Estimated by a model fitted to DFT

film of orthorhombic Bi$_{2}$TeO$_{6}$ (010) on hexagonal ZnS (0001)B; ML-estimated r2SCAN+rVV10; work of separation (WoS): 0.7 J/m2
film of face-centered cubic Pt (100) on tetragonal BaNb$_{4}$O$_{6}$ (001); ML-estimated r2SCAN+rVV10; work of separation (WoS): 2.3 J/m2
CaWO₄(001) (I4₁/a)/Cs₂PtCl₆(100) (Fm3̄m) junction; ML-estimated r2SCAN+rVV10; work of separation (WoS): 0.2 J/m2
film of cubic LiZn (111) on body-centered cubic K (100); ML-estimated r2SCAN+rVV10; work of separation (WoS): 0.5 J/m2
film of tetragonal Fe$_{2}$B (101) on orthorhombic Ti$_{9}$Se$_{2}$ (010); ML-estimated r2SCAN+rVV10; work of separation (WoS): 3.2 J/m2
film of α-Ta (111) on hexagonal MoTe$_{2}$ (0001); ML-estimated r2SCAN+rVV10 (remark: this method failed a lab check: work of separation); work of separation (WoS): 1.4 J/m2
film of trigonal BaZnO$_{2}$ (10$\bar{1}$0) on orthorhombic SrZnO$_{2}$ (001); ML-estimated r2SCAN+rVV10; work of separation (WoS): 1.9 J/m2
film of hexagonal MoP (0001) on orthorhombic SrHfO$_{3}$ (001); ML-estimated r2SCAN+rVV10 (remark: this method failed a lab check: work of separation); work of separation (WoS): 2.1 J/m2
film of orthorhombic RuB$_{2}$ (100) on rhombohedral Ba$_{3}$W$_{2}$O$_{9}$ (01$\bar{1}$2); ML-estimated r2SCAN+rVV10 (remark: this method failed a lab check: work of separation); work of separation (WoS): 0.9 J/m2
Pm-3m NiAl(110) on I4/mmm MoSi2(101); ML-estimated r2SCAN+rVV10; work of separation (WoS): 3.6 J/m2
film of rhombohedral NaN$_{3}$ (01$\bar{1}$2) on cubic RbF (100); ML-estimated r2SCAN+rVV10; work of separation (WoS): 0.2 J/m2
film of cubic LaMg$_{2}$ (110) on rhombohedral RbSmO$_{2}$ (0001); ML-estimated r2SCAN+rVV10 (remark: this method failed a lab check: work of separation); work of separation (WoS): 0.3 J/m2
film of cubic Si (110) on loellingite FeAs$_{2}$ (010); ML-estimated r2SCAN+rVV10; work of separation (WoS): 2.5 J/m2
film of cubic LaZn (111) on tetragonal TiAl$_{3}$ (101); ML-estimated r2SCAN+rVV10; work of separation (WoS): 2.8 J/m2
film of TaN (10$\bar{1}$0) [P$\bar{6}$m2] on tetragonal YPO$_{4}$ (110); ML-estimated r2SCAN+rVV10 (remark: this method failed a lab check: work of separation); work of separation (WoS): 0.6 J/m2
Imm2 Cu2SnTe3(121) on Fm-3m PbSe(110); ML-estimated r2SCAN+rVV10 (remark: this method failed a lab check: work of separation); work of separation (WoS): 0.5 J/m2
film of tetragonal CuAlS$_{2}$ (110) on cubic BN (110); ML-estimated r2SCAN+rVV10; work of separation (WoS): 0.9 J/m2
film of hexagonal Ta$_{4}$AlC$_{3}$ (0001) on tetragonal TaO$_{2}$ (110); ML-estimated r2SCAN+rVV10; work of separation (WoS): 2.9 J/m2
P42/n Hf3Ge(100) on F-43m ZnS(110); ML-estimated r2SCAN+rVV10 (remark: this method failed a lab check: work of separation); work of separation (WoS): 2.3 J/m2
Amm2 BaTiO3(010) on Fd-3m MgAl2O4(110); ML-estimated r2SCAN+rVV10; work of separation (WoS): 2.7 J/m2
film of full-Heusler Co$_{2}$MnAl (100) on cubic TiW (100) [bcc (100)]; ML-estimated r2SCAN+rVV10; work of separation (WoS): 4.5 J/m2
film of cubic LaPd$_{3}$ (110) on face-centered cubic Pd (111); ML-estimated r2SCAN+rVV10; work of separation (WoS): 3.2 J/m2
I4/mcm CuAl2(211) on P-4m2 InGaAs2(100) [zincblende (110)]; ML-estimated r2SCAN+rVV10 (remark: this method failed a lab check: work of separation); work of separation (WoS): 1.2 J/m2
film of cubic LaZn (100) on orthorhombic Pd$_{7}$Se$_{4}$ (010); ML-estimated r2SCAN+rVV10; work of separation (WoS): 3.4 J/m2
F-43m BeSe(110) on Cmmm CdUO4(010); ML-estimated r2SCAN+rVV10; work of separation (WoS): 0.7 J/m2
I4/mmm VNi3(112) on I41md NbAs(001); ML-estimated r2SCAN+rVV10; work of separation (WoS): 4.7 J/m2
film of orthorhombic ScGe$_{2}$ (001) on orthorhombic Sb$_{2}$S$_{3}$ (100); ML-estimated r2SCAN+rVV10 (remark: this method failed a lab check: work of separation); work of separation (WoS): 1 J/m2
film of cubic SrSe (100) on hexagonal AcCl$_{3}$ (10$\bar{1}$0); ML-estimated r2SCAN+rVV10; work of separation (WoS): 0.3 J/m2
Nb₅Ge₃(110) (I4/mcm)/BaSnF₆(101̄0) (R3̄) junction; ML-estimated r2SCAN+rVV10 (remark: this method failed a lab check: work of separation); work of separation (WoS): 1.4 J/m2
P63/mmc Nb4AlC3(0001) on Fm-3m NiSi2(110); ML-estimated r2SCAN+rVV10; work of separation (WoS): 4.1 J/m2
film of orthorhombic CuSe$_{2}$ (001) on cubic ZrN (100); ML-estimated r2SCAN+rVV10; work of separation (WoS): 2 J/m2
film of rhombohedral Sb (0001) on tetragonal CaMoO$_{4}$ (112); ML-estimated r2SCAN+rVV10 (remark: this method failed a lab check: work of separation); work of separation (WoS): 0.3 J/m2